At the ML-r2SCAN meta-GGA level, Ca/Si site exchange in Ca₂SiO₄ (dicalcium silicate) in Pnma, #62 (charge: 0) shows an E_f (close antisite pair) of 4.7 eV.